Machine-learning estimates, not calculations

Q: What does ML-estimated HSE06 give for the nitrogen-sodium pair (N<sub>i</sub>–Na<sub>Si</sub>) in α-quartz SiO<sub>2</sub>?
A: The association energy for Fermi energy at the conduction band edge (positive = bound) is -1.54 eV.

Task: estimate the surrogate HSE06 result for the potassium-iodine pair (K<sub>i</sub>–I<sub>As</sub>) in zinc blende GaAs.
Answer: association energy for Fermi energy at the valence band edge (positive = bound) -0.59 eV

Q: What does surrogate HSE06 give for Bi on Si's site next to a vacancy of Si in 4H-SiC in P63mc?
A: The association energy for (Bi<sub>Si</sub>-V<sub>Si</sub>) (q = +1) from Bi<sub>Si</sub> (q = +1) + V<sub>Si</sub> (q = 0) (positive = bound) is 0.54 eV.

Task: estimate the ML-predicted HSE06 result for Mg on Sn's site next to a vacancy of Sn in rutile SnO2 in P42/mnm (remark: shallow levels aren't counted).
Answer: ε(−2/−3) − E<sub>v</sub> 2.77 eV

Q: What does ML-predicted HSE06 give for the vacancy-nitrogen pair (V<sub>Zn</sub>–N<sub>S</sub>) in zinc blende ZnS (remark: shallow levels aren't counted)?
A: The ε(−2/−3) − E<sub>v</sub> is 1.96 eV.

Task: estimate the surrogate HSE06 result for the carbon-titanium pair (C<sub>i</sub>–Ti<sub>C</sub>) in diamond (C) (remark: shallow levels aren't counted).
Answer: E<sub>c</sub> − ε(0/−1) 1.91 eV

Q: What does ML-estimated HSE06 give for the iron-carbon pair (Fe<sub>i</sub>–C<sub>Mg</sub>) in cubic MgO in Fm-3m, cubic?
A: The association energy for (C<sub>Mg</sub>-Fe<sub>i</sub>) (q = -3) from C<sub>Mg</sub> (q = -3) + Fe<sub>i</sub> (q = 0) (positive = bound) is 3.39 eV.

Q: What does estimated HSE06 give for the silicon-phosphorus pair (Si<sub>In</sub>–P<sub>O</sub>) in bixbyite In<sub>2</sub>O<sub>3</sub> (remark: shallow levels aren't counted)?
A: The ε(+4/+2) − E<sub>v</sub> is 1.61 eV.